Machine-learning estimates for possibly hypothetical materials (not first-principles results)

Formula; Symmetry; Theory; Electron mass (along c) [m_e]
F₅NaORb₂Ti; I4mm, #107; ML-r2SCAN; 21
PaYS4; Cccm; ML-r2SCAN; 2.8